Q: What does ML-DFT-r2SCAN give for a film of crystalline TiPtN2 on a-ZrO2 (remark: a learned potential made the glass; this method failed a lab check)?
A: The gate electrode EWF is 4.07 eV.

Task: estimate the ML-DFT-r2SCAN result for a film of Pd3Ba on a-Al2O3 (remark: a learned potential made the glass; this method failed a lab check).
Answer: gate electrode EWF 3.71 eV

Q: What does ML-DFT-r2SCAN give for a film of SnTa on a-HfO2 (remark: a learned potential made the glass; this method failed a lab check)?
A: The gate electrode EWF is 4.37 eV.

Task: estimate the ML-DFT-r2SCAN result for a film of InTa on a-Al2O3 (remark: a learned potential made the glass; this method failed a lab check).
Answer: gate electrode EWF 4.15 eV

Task: estimate the ML-DFT-r2SCAN result for Ag3Ir on amorphous Al2O3 (remark: a learned potential made the glass; this method failed a lab check).
Answer: gate electrode EWF 4.21 eV

Task: estimate the ML-DFT-r2SCAN result for AlNi on amorphous Al2O3 (remark: a learned potential made the glass; this method failed a lab check).
Answer: gate electrode EWF 3.90 eV

Task: estimate the ML-DFT-r2SCAN result for a film of CaTi on a-HfO2 (remark: a learned potential made the glass; this method failed a lab check).
Answer: gate electrode EWF 3.27 eV

Q: What does ML-DFT-r2SCAN give for a film of crystalline Mo3TiN4 on a-Al2O3, with 4.5 O/nm² at the interface (remark: a learned potential made the glass; this method failed a lab check)?
A: The gate electrode EWF is 5.42 eV.

Q: What does ML-DFT-r2SCAN give for largely disordered ZnBe on amorphous HfO2 (remark: a learned potential made the glass; this method failed a lab check)?
A: The gate electrode EWF is 3.66 eV.

Q: What does ML-DFT-r2SCAN give for a film of crystalline W3Ru on a-ZrO2, with 7 O/nm² at the interface (remark: a learned potential made the glass; this method failed a lab check)?
A: The gate electrode EWF is 4.59 eV.

Task: estimate the ML-DFT-r2SCAN result for a film of PtTi on a-SiO2 (remark: a learned potential made the glass; this method failed a lab check).
Answer: gate electrode EWF 3.96 eV

Task: estimate the ML-DFT-r2SCAN result for a film of Pb3Sr on a-SiO2 (remark: a learned potential made the glass; this method failed a lab check).
Answer: gate electrode EWF 3.27 eV

Q: What does ML-DFT-r2SCAN give for a film of TaNb on a-ZrO2 (remark: a learned potential made the glass; this method failed a lab check)?
A: The gate electrode EWF is 3.92 eV.

Q: What does ML-DFT-r2SCAN give for a film of Re3Ir on a-Al2O3 (remark: a learned potential made the glass; this method failed a lab check)?
A: The gate electrode EWF is 4.50 eV.

Task: estimate the ML-DFT-r2SCAN result for a film of Ag3Pt on a-HfO2 (remark: a learned potential made the glass; this method failed a lab check).
Answer: gate electrode EWF 4.30 eV

Task: estimate the ML-DFT-r2SCAN result for a film of crystalline Nb3VN4 on a-Al2O3 (remark: a learned potential made the glass; this method failed a lab check).
Answer: gate electrode EWF 3.54 eV